Calculated results with some random noise added

Within approximate HSE06, the 1NN complex of Sn occupying one Si site with N occupying one O site in alpha-quartz SiO2 in P3221 (remark: the host may rearrange around N_O–Sn_Si(+3); N_O–Sn_Si(+3) may not be converged) is found to have a binding energy associated with N_O(+1) + Sn_Si(0) + 2 h⁺ → N_O–Sn_Si(+3) of 1.31 eV. Within approximate HSE06, substitutional Sn on the Si site immediately neighbouring Ge substituting for Si in silicon is found to have a binding energy at E_F = the conduction band's bottom of 0.23 eV. N at a site normally held by Ge adjacent to C substituting for Ge in diamond-cubic Ge in Fd-3m was studied in approximate HSE06, where its energy lowering upon pairing, C_Ge(0) + N_Ge(-1) + e⁻ → C_Ge–N_Ge(-2) equals 0.65 eV. Within approximate HSE06, the C_i defect next to a single P atom replacing Si in 4H-SiC is found to have a binding energy of the complex formed via P_Si(+1) + C_i(-1) → P_Si–C_i(0) of 1.64 eV. Within approximate HSE06, O on the C sublattice adjacent to Mg at a site normally held by C in diamond is found to have a binding energy associated with Mg_C(0) + O_C(+1) → Mg_C–O_C(+1) of 4.85 eV. Within approximate HSE06, the C_O-F_O pair in monoclinic HfO2 in P21/c is found to have a binding energy (attraction positive) for C_O(+3) + F_O(+1) → C_O–F_O(+4) of -0.94 eV. Within approximate HSE06, Si on Al's site next to Zn on Al's site in wurtzite AlN is found to have a binding energy for all-neutral constituents of 5.42 eV. Within approximate HSE06, La on the Hf sublattice as a nearest neighbour of La substituting for Hf in Hf0.5Zr0.5O2 in hafnia's polar orthorhombic form, with Hf and Zr in alternate (001) planes (remark: the host may rearrange around La_Hf–La_Hf(+2); La_Hf–La_Hf can rearrange into a lower defect; the host may rearrange around La_Hf(+1)) is found to have a binding energy (positive if they attract) (La_Hf(+1) + La_Hf(+1) → La_Hf–La_Hf(+2)) of 0.1 eV. Within approximate HSE06, Ge on Zr's site next to Mg on Zr's site in m-ZrO2 is found to have a reaction energy gain for Ge_Zr(-2) + Mg_Zr(-2) → Ge_Zr–Mg_Zr(-4) of -0.6 eV. Within approximate HSE06, Si on the In site next to Te at an As site in CuAu-I ordered InGaAs2 in P-4m2 (an ordered alloy) is found to have a binding energy associated with Si_In(+1) + Te_As(+1) → Si_In–Te_As(+2) of -0.06 eV. Within approximate HSE06, the P_Ge-Sb_Si complex in SiGe, ordered as zinc blende (the real alloy is random) is found to have a neutral binding energy of 0.84 eV. Na on the Ca site next to a F_i interstitial in fluorite CaF2 was studied in approximate HSE06 (remark: the host may rearrange around F_i(+1)), where its pair binding energy (Na_Ca(0) + F_i(+1) → Na_Ca–F_i(+1)) equals -0.1 eV. Within approximate HSE06, Zn substituting for Ga next to F at an interstitial site in wurtzite GaN (remark: Zn_Ga–F_i can rearrange into a lower defect; F_i can rearrange into a lower defect) is found to have a binding energy for Zn_Ga(-1) + F_i(0) → Zn_Ga–F_i(-1) of 0.04 eV. Within approximate HSE06, N on the O site beside substitutional Hf on the Ge sublattice in quartz-type GeO2 is found to have a binding energy (Fermi level at mid-gap) of -0.55 eV. The Al_Si-B_Si complex in orthorhombic Si2N2O was studied in approximate HSE06, where its complex binding energy with E_F at the valence band's top equals 0.35 eV. Within approximate HSE06, a vacancy on the O sublattice and one Cl atom in place of a host O atom side by side in α-Al2O3 is found to have a binding energy for all-neutral constituents of 1.84 eV. Within approximate HSE06, O at a site normally held by P immediately neighbouring the Mg_In substitutional defect in zinc-blende InP in F-43m is found to have a charge-conserving binding energy for Mg_In(-1) + O_P(+1) → Mg_In–O_P(0) of 0.91 eV. Within approximate HSE06, the nearest-neighbour pair of the B_Be substitutional defect and the V_Be defect in bromellite (BeO) (remark: some electrons of B_Be–v_Be(-5) may be the host's own; B_Be–v_Be(-5) may not be converged) is found to have a binding energy (positive if they attract) (B_Be(-3) + v_Be(-2) → B_Be–v_Be(-5)) of -1.91 eV. Within approximate HSE06, Sb on Sn's site next to a vacancy of Sn in cassiterite (SnO2) (remark: the host may rearrange around Sb_Sn–v_Sn(0); Sb_Sn–v_Sn can rearrange into a lower defect; the host may rearrange around v_Sn(-1); v_Sn can rearrange into a lower defect) is found to have an energy gain upon Sb_Sn(+1) + v_Sn(-1) → Sb_Sn–v_Sn(0) of 0.76 eV. Within approximate HSE06, O on P's site next to a vacancy of Ga in 3C-GaP (remark: v_Ga can rearrange into a lower defect) is found to have an energy lowering upon pairing, O_P(+1) + v_Ga(-3) → O_P–v_Ga(-2) of 1.88 eV. Within approximate HSE06, a vacant O site paired with an empty O lattice site at nearest-neighbour distance in rutile TiO2 (remark: sensitive to the host's soft mode; v_O–v_O(+4) may not be converged) is found to have a binding energy (positive if they attract) (v_O(+2) + v_O(+2) → v_O–v_O(+4)) of 0.12 eV. Within approximate HSE06, a complex of a N_O substitution and a Li_i interstitial in β-Ga2O3 in C2/m is found to have a binding energy (positive if they attract) (N_O(0) + Li_i(+1) → N_O–Li_i(+1)) of -0.23 eV. A complex of substitutional Si on the Hf sublattice and Si at a Hf site in hafnon, HfSiO4 was studied in approximate HSE06 (remark: the host may rearrange around Si_Hf(+2)), where its binding energy (positive if they attract) (Si_Hf(+1) + Si_Hf(+2) → Si_Hf–Si_Hf(+3)) equals 1.76 eV. Within approximate HSE06, scandium on the magnesium site paired with scandium on the magnesium site in B1 MgO is found to have an energy lowering upon pairing, Sc_Mg(0) + Sc_Mg(0) → Sc_Mg–Sc_Mg(0) of 1.17 eV. Y on La's site next to a vacancy of O in hexagonal La2O3 was studied in approximate HSE06, where its binding energy with the Fermi level at the host's own trapped hole's level equals 0.07 eV. Hf on In's site next to Si on Ga's site in InGaZnO4 in P2/m (an ordered alloy) was studied in approximate HSE06, where its binding energy (positive if they attract) (Hf_In(+1) + Si_Ga(+1) → Hf_In–Si_Ga(+2)) equals -0.11 eV. Within approximate HSE06, Cl in place of one S atom next to a W atom occupying a Mo site in bulk 2H-MoS2 is found to have a neutral-state association energy of -0.05 eV. A Te_As substitution beside boron replacing a gallium atom in zinc-blende GaAs was studied in approximate HSE06, where its binding energy (Fermi level at mid-gap) equals 0.16 eV.